Estimates, from a fitted model

compound | ML-estimated lattice constant a [nm]
hexagonal YbSeGa (No. 189) is 0.4928
cubic GeIrV3 (No. 198) is 0.5552
tetragonal Ru1.68Fe1.29V0.04P0.99 (No. 82) is 0.969
LaCoSb2 (P4/nmm) is 0.4317
rhombohedral barium hexafluoropalladate (No. 166) is 0.764
tetragonal Lu0.19Ce0.81VO4 (No. 141) is 0.748
Tl2SeI6 (Fm-3m) is 0.971
cubic Na8GeSb4 (No. 227) is 1.101
hexagonal Na6MgTe4 (No. 186) is 0.950
tetragonal BaSi3Rh (No. 107) is 0.4390
Rb3Y2Br9 (R-3c) is 0.997
rhombohedral K3Cu3As2 (No. 166) is 0.5605
Al0.8Sr0.2VO2.9 (P-3m1) is 0.5791
rhombohedral Zr11Pt3C18 (No. 148) is 0.5847
Sr3KIrO6 (R-3c) is 0.984
cubic Zn7Sb8Cr9 (No. 225) is 0.5088
tetragonal NaLi2H6N3 (No. 84) is 0.5953
hexagonal TaFeP (No. 189) is 0.642
tetragonal Sn2AgI5 (No. 140) is 0.832
hexagonal HfGaIr (No. 189) is 0.712
Ni2I (Fd-3m) is 0.5569
Ba3Fe2S5F2 (I4/mmm) is 0.5371
Al6Co(SiS7)2 (P63) is 0.832
cubic Sc2Ca3Mn3O12 (No. 230) is 1.035